Machine-learned estimates follow: all values approximate what the named method would give, and none is a calculation or measurement. Some random noise has been added.

Result for Au(111) in contact with Ga2O3(11-20) (corundum structure) across an interface containing 3.9e14 N atoms per square centimetre (remark: not checked against measurements), estimated r2SCAN level, film-substrate work of separation (including relaxation, with the impurity remaining on the surface where it is more stable): 0.2 J/m2.
According to estimated HSE06, the binding energy (positive if they attract) (between neutral defects) for boron at a substitutional site neighboring a lithium interstitial in diamond-cubic germanium (Fd3̄m, #227) equals about 0.87 eV.
Here the capture energy (drop in energy on adding one neutral interstitial to the neutral cluster) for a single N interstitial trapped by a monovacancy with three B substituted in its first shell in diamond-cubic Ge is given by estimated HSE06 as 4.1 eV.
If you need the segregation energy per atom (most stable interface position minus a position inside the semiconductor) for a single Cl interstitial at the interface of a-Lu0.8Nb0.2O1.7 on Ge(100) (remark: an idealized interface; a learned potential made the glass), estimated r2SCAN gives about -4.0 eV.
For the (Bi$_{P}$–Na$_{i}$) defect complex in gallium phosphide, we find the estimated HSE06 binding energy (positive if they attract) (between neutral defects) to be 0.3 eV.
What does estimated HSE06 give for the complex binding energy (positive means attraction) for neutral pair from neutral constituents of a vacancy of S next to Br on S's site in 2H-MoS2 (P63/mmc)? 0.6 eV.
The short answer is that the estimated r2SCAN bulk-to-interface segregation energy for an extra Ag atom between lattice sites at the interface between Ni3Ge and Ge(100) (remark: an idealized interface) is about -2.22 eV.
For an interstitial Na atom located at the Ge(100)/a-Al2Si2O7 boundary (remark: an idealized interface; a learned potential made the glass), we find the estimated r2SCAN segregation energy (energy change on moving the dopant from inside the semiconductor to its most stable interface site) to be -4.25 eV.
The estimated r2SCAN data give the relaxed interfacial work of separation for the Ag(001)/Mo2N(001) (anti-anatase type) junction incorporating N at a dose of 5.5e14 cm^-2 (remark: not checked against measurements) as 0.0 J/m2.
Based on estimated r2SCAN, the energy of segregation (dopant at the optimal interface site minus dopant in the semiconductor) for one Co atom in an interstitial position at the Ti3Ga (relaxed from COD 1523233)/Si(111) interface (remark: an idealized interface) is estimated at -2.9 eV.
Evaluating the bulk-to-interface transfer energy (dopant energy at the best interface site minus that in the semiconductor) for substitutional N where PdGe meets Ge(100) (remark: an idealized interface) with estimated r2SCAN gives -1.6 eV.
This section concerns Fe(110) in contact with SrF2(111) (fluorite type) across an interface containing 0.13 ML of S (remark: not checked against measurements), whose film-substrate work of separation (including relaxation, with the impurity remaining on the surface where it is more stable) in estimated r2SCAN is 0.4 J/m2.
In the estimated r2SCAN+rVV10 description of the W(110)/HfO2(-111) (baddeleyite structure) stack with 4.6e14 atoms/cm² of Cl between the layers (remark: this method failed a lab check: a work of adhesion's change between two substrates), the work of separation (relaxed separated slabs minus the joined interface, per unit area, with the impurity on its preferred side) is about 0.6 J/m2.
With exchange and correlation described by estimated r2SCAN, the relaxed work of separation for the interface between Co(0001) and TiO2(101) (rutile structure) containing 2.7e14 atoms/cm² of C (remark: not checked against measurements) is about 1.2 J/m2.
Our estimated r2SCAN estimate of the relaxed work of separation for In(101)/Mo-terminated SrMoO3(001) (cubic perovskite type) with C at an areal density of 7.6 nm^-2 between film and substrate (remark: not checked against measurements) is 0.35 J/m2.
Our estimated r2SCAN estimate of the energy of segregation (dopant at the optimal interface site minus dopant in the semiconductor) for the B-on-Ge substitution at the Ni3Si/Ge(111) interface (remark: an idealized interface) is -0.4 eV.
Estimated r2SCAN interface segregation energy (lowest-energy interface site minus semiconductor bulk site) for the Pt2Si/SiGe(110) interface with Ru at an interstitial site (remark: an idealized interface): -2.6 eV.
